Within ML-r2SCAN meta-GGA, Sr4Pt2Au (space group R-3m) is found to have an electron-phonon resistivity at 300 K of 25.2 μΩ-cm. orthorhombic Re6In2B (space group Fmm2) was studied in ML-DFT (PBEsol), where its electron-phonon resistivity at 300 K equals 75 μΩ-cm. Within ML-DFT (PBEsol), rhombohedral Ca4NiSn8P8 (space group R-3m) is found to have an electron-phonon resistivity at 300 K of 68 μΩ-cm. Within ML-DFT (PBEsol), orthorhombic Ru2Pt5Rh3 (space group Pmm2) is found to have an electron-phonon resistivity at 300 K of 21.2 μΩ-cm. Within ML-r2SCAN meta-GGA, tetragonal La2InFeGe3 (space group P4/m) is found to have an electron-phonon resistivity at 300 K of 114 μΩ-cm. tetragonal Er2BaGa (space group P4/mmm) was studied in ML-r2SCAN meta-GGA, where its electron-phonon resistivity at 300 K equals 68 μΩ-cm. Within ML-r2SCAN meta-GGA, hexagonal GePd7Se2 (space group P-6) is found to have an electron-phonon resistivity at 300 K of 65 μΩ-cm. fcc chromium(II) hydride was studied in ML-r2SCAN meta-GGA, where its electron-phonon resistivity at 300 K equals 25.9 μΩ-cm. tetragonal ordered Ta0.5Nb2.5Sb (space group P-4m2) was studied in ML-r2SCAN meta-GGA, where its electron-phonon resistivity at 300 K equals 66 μΩ-cm. Within ML-r2SCAN meta-GGA, CaCu24Ni3Au9 (space group Pmmn) is found to have an electron-phonon resistivity at 300 K of 6.5 μΩ-cm. Within ML-r2SCAN meta-GGA, trigonal dihafnium nitride (Hf2N) (space group P3121) is found to have an electron-phonon resistivity at 300 K of 70 μΩ-cm. Within ML-r2SCAN meta-GGA, orthorhombic TaAl2Sn (space group Ama2) is found to have an electron-phonon resistivity at 300 K of 32.3 μΩ-cm. Within ML-PBEsol + spin-orbit coupling, tetragonal YbIrPd5 (space group P4/mmm) is found to have an electron-phonon resistivity at 300 K of 22.4 μΩ-cm. Within ML-r2SCAN meta-GGA, tetragonal ZrW3 (space group P4/mmm) is found to have an electron-phonon resistivity at 300 K of 9.9 μΩ-cm. cubic CaLaZn4 (space group F-43m) was studied in ML-r2SCAN meta-GGA, where its electron-phonon resistivity at 300 K equals 40.0 μΩ-cm. Au2CuAl3 (space group R-3m) was studied in ML-r2SCAN meta-GGA, where its electron-phonon resistivity at 300 K equals 8.5 μΩ-cm. Within ML-r2SCAN meta-GGA, monoclinic Ni3Cu8 (space group C2/m) is found to have an electron-phonon resistivity at 300 K of 3.34 μΩ-cm. Within ML-r2SCAN meta-GGA, monoclinic Pd8P5 (space group Pm) is found to have an electron-phonon resistivity at 300 K of 90 μΩ-cm. cubic Ca3Rh4Ge4 (space group I-43m) was studied in ML-r2SCAN meta-GGA, where its electron-phonon resistivity at 300 K equals 113 μΩ-cm. orthorhombic Y2InZn5 (space group Amm2) was studied in ML-DFT (PBEsol), where its electron-phonon resistivity at 300 K equals 30.6 μΩ-cm. cubic LiInGa2 (space group Fm-3m) was studied in ML-r2SCAN meta-GGA, where its electron-phonon resistivity at 300 K equals 12.9 μΩ-cm. V2RuC (space group R-3m) was studied in ML-r2SCAN meta-GGA, where its electron-phonon resistivity at 300 K equals 23.2 μΩ-cm. Within ML-r2SCAN meta-GGA, Hf4AlSi (space group I422) is found to have an electron-phonon resistivity at 300 K of 36.6 μΩ-cm. Within ML-PBEsol + spin-orbit coupling, tetragonal FeNi9Ga2 (space group P4/mmm) is found to have an electron-phonon resistivity at 300 K of 12.1 μΩ-cm.